Throughout this document, values are a machine-learned model's estimates of what the named functional would produce, not calculations or measurements. Some random noise has been added.

The ML-r2SCAN data give the solute segregation energy (energy with the dopant at its preferred interface site less that with it in the semiconductor) for a single Mo interstitial at the boundary between Si(001) and a film of amorphous Zr0.7La0.3O1.85 (remark: an idealized interface; a learned potential made the glass) as 0.27 eV.
According to ML-r2SCAN, the dopant segregation energy for one Ti atom in an interstitial position at the boundary between Si(110) and a film of Au2Ga (relaxed from COD 1510410) (remark: an idealized interface) equals -1.2 eV.
The entry for a single Si atom replacing O as a nearest neighbour of Sc occupying one Zn site in wurtzite ZnO (remark: all defects neutral) records the ML-HSE06 pairwise binding energy as about 0.1 eV.
At the ML-r2SCAN level, the segregation energy (negative when the best interface site is more stable than a site inside the semiconductor) for the Zn interstitial sitting between the amorphous SiO1.22N0.52 film and the Si(001) surface (remark: an idealized interface; a learned potential made the glass) is -1.2 eV.
Question: For W on a host lattice site and Pd at a site normally held by Ge in adjacent positions in the germanium lattice, what is the binding energy (separated minus paired, all defects neutral) in ML-HSE06? Answer: 0.88 eV.
If you need the segregation energy per atom (most stable interface position minus a position inside the semiconductor) for an extra Ti atom between lattice sites at the interface between YB2 (relaxed from COD 1510853) and Si(111) (remark: an idealized interface), ML-r2SCAN gives -1.1 eV.
Based on ML-HSE06, the complex binding energy (sum of the two neutral formation energies minus that of the neutral pair) for Co occupying one Te site as a nearest neighbour of an adsorbed Fe atom in monolayer MoTe2 is estimated at about 1.37 eV.
In the case of vanadium on the Ge sublattice and one Cu atom in place of a host Si atom side by side in SiGe, ordered as zinc blende (the real alloy is random), the pair binding strength (energy by which the neutral pair lies below its separate neutral constituents) from ML-HSE06 is about 1.6 eV.
The ML-r2SCAN value of the interfacial segregation energy for Cl at an interstitial site at an interface site in the amorphous HfSiO4/Si(001) stack (remark: an idealized interface; a learned potential made the glass) is -3.9 eV.
Within the ML-r2SCAN+rVV10 approximation, the relaxed work of separation (cost per unit area of detaching the film, with the impurity on the more favourable face) for Al3Sc(111) on TiSi2(111) (C49 structure) with S at 0.38 monolayer coverage trapped beneath the film (remark: this method has passed no lab check, and failed one on pairs that react) takes the value 1.1 J/m2.
Evaluating the relaxed work of adhesion for an overlayer of Cu(001) on SiO2(101) (α-cristobalite structure) with 1.1e15 C atoms per square centimetre at the buried interface (remark: not checked against measurements) with ML-r2SCAN gives about 0.1 J/m².
Applied to the 1NN complex of Pd on the Si sublattice with Hf occupying one Si site in SiGe, ordered as zinc blende (the real alloy is random), ML-HSE06 gives the defect-pair binding energy (all species neutral, positive for attraction) as 1.1 eV.
